Estimated by a model fitted to DFT

estimated r2SCAN+rVV10 predicts that RuAl(110) bonded to Al-ended Ti2AlN(0001) (remark: this method has passed no lab check, and failed one on pairs that react) has a work of separation of 4.1 J/m². estimated r2SCAN+rVV10 gives PdCu3(100) (Pm-3m) on a BaMoO4(001) (I41/a) substrate (remark: this method failed a lab check: work of separation) a work of separation of 0.8 J/m². estimated r2SCAN+rVV10 predicts that TiAl3(001) (I4/mmm) on a GaP(100) (F-43m) substrate (remark: this method failed a lab check: work of separation) has a work of separation of 2.9 J/m². estimated r2SCAN+rVV10 predicts that TaIr3(100) (Pm-3m) on a Cr3C2(100) (Pnma) substrate has a work of separation of 5.9 J/m². estimated r2SCAN+rVV10 gives F-43m GaAs(100) on C2/c NdB3O6(10-1) a work of separation of 0.5 J/m². estimated r2SCAN+rVV10 predicts that ThTe(110) (Pm-3m) on a ZrSi2(010) (Cmcm) substrate has a work of separation of 2.6 J/m². estimated r2SCAN+rVV10 predicts that TaSe3(001) (P21/m) on an Au(100) (Fm-3m) substrate has a work of separation of 1 J/m². estimated r2SCAN+rVV10 gives Cu(001) on BeO(10−10) (wurtzite structure) (remark: this method failed a lab check: a work of adhesion's change between two substrates) a work of separation of 0.7 J/m². estimated r2SCAN+rVV10 gives YB6(111) (Pm-3m) on a NbN(10-10) (P-6m2) substrate a work of separation of 1.9 J/m². estimated r2SCAN+rVV10 predicts that HfRu(110) (Pm-3m) on a CdF2(110) (Fm-3m) substrate (remark: this method failed a lab check: work of separation) has a work of separation of 2.5 J/m². estimated r2SCAN+rVV10 gives Lu(10-10) (P63/mmc) on a TaB2(10-11) (P6/mmm) substrate a work of separation of 3.4 J/m². estimated r2SCAN+rVV10 gives LaOBr(001) (P4/nmm) on a BaMgF4(010) (Cmc21) substrate a work of separation of 0.4 J/m².